# Learned estimates of DFT results (not simulated directly)

| Crystal | Space group | Functional | SOC-corrected cohesive energy [eV atom⁻¹] |
|---|---|---|---|
| EuPd2Al | Cm | ML-DFT-r2SCAN | 4.29 |